# Approximate values from a learned model for possibly hypothetical materials

Calculations on IrZr2As (P21/m) with ML-DFT-r2SCAN yield an absorption of a small sphere in water (400 to 700 nm) of 11.6 μm²/μm³.

With ML-DFT-r2SCAN, we obtain for Au9CaSb2 (R-3m) an absorption of a small sphere in water (400 to 700 nm) of 15.9 μm²/μm³.